Output of a DFT surrogate (not first-principles results):

Within an ML model of the study of adsorption in HSE06 (starting from r2SCAN's structures), the Ta7Cu10Ga34(011) surface [Cmmm, no. 65] is found to have an E_ads(H) from HSE06 of -0.48 eV.